Estimated by a model fitted to DFT

When cubic Co₂FeAl(111) grown on cubic GaAs(111)B is calculated with estimated r2SCAN+rVV10 (remark: this method failed a lab check: work of separation), the ideal work of separation is 3.28 J/m².

When orthorhombic Gd₃NbO₇(100) grown on cubic Cs₂PbCl₆(110) is calculated with estimated r2SCAN+rVV10, the ideal work of separation is 1.56 J/m².

We ran estimated r2SCAN+rVV10 on P6/mmm La10Si8O3(10-10) on P-6m2 MoP(10-10) and found that its ideal work of separation is 2.32 J/m².

When orthorhombic LaRh(111) grown on cubic ScAl₃(110) is calculated with estimated r2SCAN+rVV10, the ideal work of separation is 2.62 J/m².

We ran estimated r2SCAN+rVV10 on cubic Pd₃Sn(111) grown on cubic Fe(100) and found that its ideal work of separation is 3.2 J/m².

When cubic ZnAl₂O₄(100) grown on cubic PtP₂(100) is calculated with estimated r2SCAN+rVV10, the ideal work of separation is 2.14 J/m².

When cubic LaMg(100) grown on rhombohedral Ba₂NF(0001) is calculated with estimated r2SCAN+rVV10 (remark: this method failed a lab check: work of separation), the ideal work of separation is 0.93 J/m².

When Cd(0001) bonded to HfO₂(1̄11) (baddeleyite structure) is calculated with estimated r2SCAN+rVV10 (remark: this method failed a lab check: a work of adhesion's change between two substrates), the ideal work of separation is 0.61 J/m².

When tetragonal SrGa₄(101) grown on tetragonal Ta₂Si(101) is calculated with estimated r2SCAN+rVV10, the ideal work of separation is 2.81 J/m².

We ran estimated r2SCAN+rVV10 on cubic Ag(111) grown on tetragonal VNi₃(001) and found that its ideal work of separation is 3.17 J/m².

When tetragonal WB(001) grown on hexagonal ThNi₂(101̄0) is calculated with estimated r2SCAN+rVV10, the ideal work of separation is 4.25 J/m².

We ran estimated r2SCAN+rVV10 on cubic Pt(110) grown on cubic VN(100) and found that its ideal work of separation is 2.7 J/m².

We ran estimated r2SCAN+rVV10 on Pbcn FeAl3Si2(110) on P-3m1 SrMg2Sb2(0001) (remark: this method failed a lab check: work of separation) and found that its ideal work of separation is 1.22 J/m².

We ran estimated r2SCAN+rVV10 on hexagonal AlB₂(101̄2) grown on tetragonal Ir₃Si(101) and found that its ideal work of separation is 4.05 J/m².

When cubic Au(100) grown on orthorhombic Ir₃Si₄(100) is calculated with estimated r2SCAN+rVV10, the ideal work of separation is 2.7 J/m².

We ran estimated r2SCAN+rVV10 on Fm-3m YPo(100) on Pm-3n Nb3Au(110) and found that its ideal work of separation is 1.99 J/m².

We ran estimated r2SCAN+rVV10 on cubic Na(110) grown on rhombohedral SrSn₂As₂(0001) and found that its ideal work of separation is 0.59 J/m².

We ran estimated r2SCAN+rVV10 on cubic Cu(100) grown on hexagonal YB₂(101̄0) and found that its ideal work of separation is 4.02 J/m².

We ran estimated r2SCAN+rVV10 on tetragonal NbAs(001) grown on tetragonal Pt₂Si(101) and found that its ideal work of separation is 4.13 J/m².

When Fd-3m LuRh2(111) on P-4m2 CdZnTe2(001) [zincblende (100)] is calculated with estimated r2SCAN+rVV10 (remark: this method failed a lab check: work of separation), the ideal work of separation is 1.91 J/m².

We ran estimated r2SCAN+rVV10 on P4/mmm TiAl(101) on Aea2 Si2CN4(100) (remark: this method failed a lab check: work of separation) and found that its ideal work of separation is 2.01 J/m².

We ran estimated r2SCAN+rVV10 on tetragonal In(101) grown on cubic Lu₂O₃(110) (remark: this method failed a lab check: work of separation) and found that its ideal work of separation is 0.88 J/m².

When tetragonal TiH₂(112) grown on orthorhombic CaZrO₃(010) is calculated with estimated r2SCAN+rVV10 (remark: this method failed a lab check: work of separation), the ideal work of separation is 1.31 J/m².

When Rh(001) bonded to NaTaO₃(010) (orthorhombic perovskite type) is calculated with estimated r2SCAN+rVV10 (remark: this method failed a lab check: a work of adhesion's change between two substrates), the ideal work of separation is 0.89 J/m².